Calculated results with some random noise added

Calculations on substitutional Nb on the Hf site as a nearest neighbour of a single S atom replacing O in monoclinic HfO2 (P21/c) with approximate HSE06 (remark: a level of Nb_Hf–S_O may be missing) yield a binding energy (positive if they attract) (Nb_Hf(+1) + S_O(0) → Nb_Hf–S_O(+1)) of 0.48 eV.

With approximate HSE06, we obtain for N on O's site next to N on O's site in α-quartz GeO2 (P3121) a pair binding energy at total charge +1 of 3.24 eV.

With approximate HSE06, we obtain for C replacing a N atom next to F on the N site in alpha-GaN a fixed-charge binding energy (q = +1) of 0.83 eV.

Calculations on Ca on Al's site next to a vacancy of Al in α-Al2O3 with approximate HSE06 (remark: Ca_Al–v_Al(-4) may not be converged; Ca_Al–v_Al can rearrange into a lower defect; v_Al can rearrange into a lower defect) yield an energy released by the reaction Ca_Al(-1) + v_Al(-3) → Ca_Al–v_Al(-4) of -0.45 eV.

Calculations on an empty La lattice site immediately neighbouring substitutional Sr on the La site in hexagonal La2O3 with approximate HSE06 (remark: the host may rearrange around Sr_La–v_La(0); the host may rearrange around v_La(0)) yield a reaction energy gain for Sr_La(0) + v_La(0) → Sr_La–v_La(0) of 1.62 eV.

Calculations on a single C atom replacing B next to C at a site normally held by N in h-BN with approximate HSE06 yield a binding energy associated with C_B(+1) + C_N(-1) → C_B–C_N(0) of 2.46 eV.

With approximate HSE06, we obtain for Sn substituting for C beside Al in place of one C atom in diamond (C) a binding energy (positive if they attract) (Al_C(0) + Sn_C(0) → Al_C–Sn_C(0)) of 0.84 eV.

With approximate HSE06, we obtain for the first-neighbour pair formed by Ge substituting for In and the Zn-on-In substitution in bixbyite In2O3 (remark: the host may rearrange around Zn_In(+1)) a binding energy (positive if they attract) (Fermi level at the host's own trapped hole's level) of -0.43 eV.

Calculations on the Al_Zn-F_i complex in crystalline InGaZnO4, with Ga and Zn ordered in rows with approximate HSE06 (remark: the host may rearrange around Al_Zn–F_i(+1); F_i can rearrange into a lower defect) yield an energy released by the reaction Al_Zn(+1) + F_i(0) → Al_Zn–F_i(+1) of 0.11 eV.

Calculations on a F atom occupying a S site beside F in place of one S atom in 2H-MoS2 (P63/mmc) with approximate HSE06 yield a binding energy (positive if they attract) (F_S(0) + F_S(+1) → F_S–F_S(+1)) of 0.66 eV.

With approximate HSE06, we obtain for C on O's site next to F on O's site in α-quartz SiO2 (remark: C_O–F_O(0) has rearranged away from the named sites; the host may rearrange around F_O(0)) a E_B (neutral) of 4.51 eV.

Calculations on Ca on Zr's site next to Hf on Zr's site in monoclinic ZrO2 (P21/c) with approximate HSE06 yield an energy lowering upon pairing, Ca_Zr(-2) + Hf_Zr(0) → Ca_Zr–Hf_Zr(-2) of 0.08 eV.

Calculations on the P-on-Si substitution paired with the Ge_Si substitutional defect at nearest-neighbour distance in diamond cubic Si (Fd-3m) with approximate HSE06 yield a neutral binding energy of -0.07 eV.

With approximate HSE06, we obtain for F on O's site next to W on Hf's site in HfZrO4 (Pc) (an ordered alloy) a pair binding energy (F_O(+1) + W_Hf(+1) → F_O–W_Hf(+2)) of -0.19 eV.

Calculations on an extra, interstitial H atom paired with a H atom at an interstitial site in wurtzite ZnO with approximate HSE06 yield an energy lowering upon pairing, H_i(+1) + H_i(+1) + 2 e⁻ → H_i–H_i(0) of -0.26 eV.

With approximate HSE06, we obtain for substitutional phosphorus on the tellurium sublattice paired with the zinc vacancy in ZnTe (F-43m) (remark: P_Te–v_Zn can rearrange into a lower defect) a binding energy, neutral complex from neutral partners of 0.62 eV.

With approximate HSE06, we obtain for a nearest-neighbor pair of Li on the Al site and substitutional B on the Al sublattice in wurtzite AlN a defect-pair binding energy for B_Al(0) + Li_Al(-2) → B_Al–Li_Al(-2) of 0.31 eV.

Calculations on the Li_Ga-Li_Ga complex in β-Ga2O3 with approximate HSE06 yield a stabilization energy of the pair in Li_Ga(-2) + Li_Ga(-1) → Li_Ga–Li_Ga(-3) of 0.05 eV.

With approximate HSE06, we obtain for Hf substituting for Si immediately neighbouring Si substituting for N in β-Si3N4 a binding energy (positive if they attract) (Hf_Si(0) + Si_N(0) → Hf_Si–Si_N(0)) of 0.7 eV.

With approximate HSE06, we obtain for the La_Zr-V_O complex in zircon-type ZrSiO4 a fixed-charge binding energy for La_Zr(0) + v_O(+2) → La_Zr–v_O(+2) of 0.46 eV.

Calculations on B on C's site next to O on C's site in 4H-SiC with approximate HSE06 yield a binding energy with the Fermi level at mid-gap of 0.95 eV.

With approximate HSE06, we obtain for Hf on Y's site next to a vacancy of O in bixbyite Y2O3 a binding energy of the complex formed via Hf_Y(0) + v_O(-1) → Hf_Y–v_O(-1) of 0.01 eV.

Calculations on a complex of As in place of one Ga atom and Zn substituting for Ga in cubic GaAs with approximate HSE06 yield a binding energy (positive if they attract) (Fermi level at the conduction band's bottom) of 0.14 eV.

Calculations on interstitial H next to interstitial H in rutile TiO2 with approximate HSE06 (remark: sensitive to the host's soft mode) yield a E_B (neutral) of 0.38 eV.

Calculations on nitrogen at an oxygen site beside nitrogen at an oxygen site in orthorhombic Si2N2O with approximate HSE06 yield a binding energy (Fermi level at the valence band's top) of 2.16 eV.

With approximate HSE06, we obtain for the H interstitial adjacent to H at an interstitial site in rock-salt MgO a binding energy (attraction positive) for H_i(-1) + H_i(-1) → H_i–H_i(-2) of 0.44 eV.

Calculations on Cd on Ga's site next to Zn on Ga's site in 3C-GaP with approximate HSE06 yield a Fermi-level-dependent binding energy at the conduction band's bottom of -0.39 eV.

With approximate HSE06, we obtain for Mg on In's site next to P on In's site in cubic InP (F-43m) an equilibrium binding energy at mid-gap of 0.61 eV.